Surrogate-model predictions for real and hypothetical materials (not first-principles results)

Compound  Space group  Functional  Predicted band gap [eV]
monoclinic Pb2PdO5(OH)  No. 8  ML-HSE06  0.1